Machine-learned estimates follow: all values approximate what the named method would give, and none is a calculation or measurement. Some random noise has been added.

In the case of the Ti2Cu3 (relaxed from COD 1525232)/Ge(001) interface with one Mg atom in place of a host Ge atom (remark: an idealized interface), the dopant segregation energy from estimated r2SCAN is -1.8 eV.
The table lists the estimated r2SCAN+rVV10 separation energy per unit area (after relaxation, impurity kept on the side that minimizes the energy) for an overlayer of Bi(0001) on polar orthorhombic hafnia-type HfO2(110) with F impurities at 1.2e15 cm⁻² at the buried interface (remark: this method failed a lab check: a work of adhesion's change between two substrates) as 1.6 J/m².
Result for silicon containing Zr on the Si sublattice and interstitial Nb as nearest neighbours (remark: all defects neutral), estimated HSE06 level, binding energy: 1.4 eV.
Estimated binding energy of the added interstitial for an extra Cr atom between lattice sites trapped by a complex of one vacancy and three Zn on adjoining lattice sites in germanium (remark: all defects neutral) (estimated HSE06): 2.2 eV.
Result for the alpha-FeSi2/Si(001) heterointerface hosting the C-on-Si substitution (remark: an idealized interface), estimated r2SCAN level, segregation energy (dopant energy at the best interface site minus that inside the semiconductor): about 0.68 eV.
If you need the best-site segregation energy (interface minus semiconductor interior) for the Fe interstitial at the interface that SiGe(001) forms with ZrNi2Ga (remark: an idealized interface), estimated r2SCAN gives about -3.3 eV.
Using estimated HSE06, we find that the pair binding strength (energy by which the neutral pair lies below its separate neutral constituents) for the nearest-neighbour pair of the Y-on-Ge substitution and Zn on the Ge sublattice in SiGe (F-43m) is 1.15 eV.
Estimated r2SCAN segregation energy per atom (most stable interface position minus a position inside the semiconductor) for an extra N atom between lattice sites at the interface between BeAu and Si(111) (remark: an idealized interface): -1.4 eV.
The estimated HSE06 result for the defect-pair binding energy of P on the O sublattice and substitutional N on the O site in adjacent positions in the In2O3 lattice (remark: all defects neutral) is 0.92 eV.
